Rough figures, taken from calculations and perturbed at random.

Turning to vacancy-assisted diffusion of substitutional niobium on zirconium sites in monoclinic O2Zr (P21/c, no. 14, triply negative), the approximate DFT-r2SCAN two-dimensional migration barrier ΔE_m in the (1 0 0) plane (upper limit) amounts to about 2.77 eV.
According to approximate r2SCAN (VASP, relaxed), the n-SBH change for the P_Si defect with 1 Ti and 4 Si in its coordination shell at site 5 in plane 1 of the Si/a-Ti0.50Si0.50 junction (wide sample 6) equals about -0.05 eV.
For the electron injection barrier of C49 HfGe2 (010)/rhombohedral MoS2 (0001) (remark: this method failed a lab check: a barrier's change between two metals on one substrate), approximate r2SCAN+rVV10 with HSE06 band edges yields 0.4 eV.
Evaluating the barrier to migration in the [0 0 1] direction for Na_i diffusion in zircon-type HfO4Si (I41/amd, no. 141, singly positive) with approximate DFT-r2SCAN gives about 0.28 eV.
In the approximate r2SCAN+rVV10 with HSE06 band edges description of SbI3/GaSe bilayer (remark: this method failed a lab check: barrier for holes), the valence band offset ΔE_v (positive if lower in SbI3) is about 0.0 eV.
